- ZrRh₃ on top of N-terminated diamond(100): ML-r²SCAN interface energy E_int 3.06 J m-2
- C₈H₄Cl₃N (P2₁/c, monoclinic): ML-r2SCAN+rVV10 me* 5.2 m0
- BaV₄O₈ (Cm, monoclinic): ML-r²SCAN E_form -2.76 eV atom⁻¹
- ordered K₀.₅Rb₀.₅SnP (Pm, monoclinic), at 300 K: ML-r2SCAN+rVV10 monoisotopic lattice thermal conductivity 1.45 W/(m K)
- Ag4Sb3S6O2 (R-3m): ML-HSE estimated Eg 0.00 eV
- Pm-3m SrTiO3(110) on P63mc GaN(11-20): ML-r2SCAN+rVV10 (remark: this method failed a lab check) ideal work of separation (W_sep) 1.51 J m-2
- Sc3ZnRu8 (R3m): ML-r²SCAN E_form -0.25 eV atom⁻¹
- RbSr₂TlBi₂At₆Cl₆ (P3̄1c, trigonal): ML-r2SCAN+rVV10 rigidity modulus 6.5 GPa
- CdAl4As3PSe (I4/mmm): ML-r²SCAN hole effective mass mh* 0.69 m0
- R-3m Sr2NI(0001) on P-4m2 HgCdTe2(100) [zincblende (110)]: ML-r2SCAN+rVV10 with HSE06 band edges valence band step from HgCdTe₂ to Sr₂NI -0.86 eV
- interface between Zn(0001) and Ta₂B(101) (CuAl2 structure): ML-r2SCAN+rVV10 (remark: this method failed a lab check) separation work 3.28 J m-2
- glassy ZrO₂-ZnO (molar ratio 88:12): ML-r2SCAN+rVV10 (remark: a learned potential made the glass) formation energy relative to the pure elements -3.49 eV atom⁻¹
- BeSiSbP (Cc), neutral P vacancy, P-rich: ML-r²SCAN defect formation energy 3.19 eV
- amorphous SiO₂/HfO₂ stack with an oxide layer whose cations are 50% gallium and 50% indium: ML-r²SCAN (remark: a learned potential made the glass; this method failed a lab check; the HfO2 is largely crystalline) ΔVt -0.037 V
- SrTa₂O₆(100) [Pnma]/ZnS(110) [F4̄3m] stack: ML-r2SCAN+rVV10 with HSE06 band edges valence band step from ZnS to SrTa₂O₆ -2.97 eV
- Ti2Nb8CoMo9 (P4mm): ML-r²SCAN E_form -0.10 eV atom⁻¹
- In₀.₆₂₅Al₀.₃₇₅P/Hg₀.₀₆₂₅Zn₀.₉₃₇₅Se₀.₈₇₅Te₀.₁₂₅ heterojunction, strained to AlAs₀.₆₈₇₅Sb₀.₃₁₂₅ (001): ML-HSE06 with spin–orbit coupling (remark: this method failed a lab check) conduction band step from In₀.₆₂₅Al₀.₃₇₅P to Hg₀.₀₆₂₅Zn₀.₉₃₇₅Se₀.₈₇₅Te₀.₁₂₅ -0.35 eV
- Sn₃In gate on amorphous SiO₂: ML-r²SCAN (remark: a learned potential made the glass; this method failed a lab check) gate electrode EWF 4.13 eV
- crystalline Zr₃WN₄ gate on amorphous Al₂O₃: ML-r²SCAN (remark: a learned potential made the glass) unrelaxed Wad 1.18 J m-2
- Rb₉GaSn₂F₂₀ (C2/m, monoclinic), (111̄) face: ML-r²SCAN ionisation energy 6.78 eV
- CoHf₂O₅ (P6₃/mmc, hexagonal): ML-r2SCAN+U average linear thermal expansion coefficient at 300 K 5.4 10⁻⁶/K
- La₂Te₂S (Ibam, orthorhombic): ML-HSE estimated Eg 0.64 eV
- Na₂Ga₁₀PtBr₆O₃₂ (P3̄m1, trigonal): ML-r²SCAN me* 1.65 m0
- Sr2V2O7 (C2/m), interstitial O: ML-r2SCAN with HSE06 band edges (remark: further charges may be stable) (1+/0) defect level above the top of the valence band 1.38 eV
- Co₅Ge₄ (P4₁2₁2, tetragonal), (302) face: ML-r²SCAN vacuum work function 4.70 eV
- InOs gate on amorphous HfSiO₄: ML-r²SCAN (remark: a learned potential made the glass) unrelaxed Wad 0.29 J m-2
- interface between Co(0001) and SrF₂(110) (fluorite structure): ML-r2SCAN+rVV10 with HSE06 band edges n-type SBH 3.85 eV
- Ba₂Mg₄Ni₆Cu₃ (R3̄m, rhombohedral): ML-r²SCAN K0 61 GPa
- Pt₁₃Te₂₃ (I4, tetragonal), (110) face: ML-r2SCAN+rVV10 vacuum work function 4.80 eV
- glassy Ga₀.₈₅Y₀.₁₅O₁.₂₉N₀.₁₄: an ML model of a learned potential mass density ρm 4.46 g/cc
- Ru3Ga (R-3m): ML-r²SCAN rigidity modulus 117 GPa
- NaSr₃Nb₄O₁₂ (Im3̄, cubic), (301) face: ML-r²SCAN surface energy per unit area 1.41 J m-2